Surrogate-model predictions

According to ML-estimated HSE06, the As_O-Ta_Hf associate in baddeleyite-type HfO2 (remark: shallow levels aren't counted) has a (0/−1) CTL above the VBM of 4.8 eV.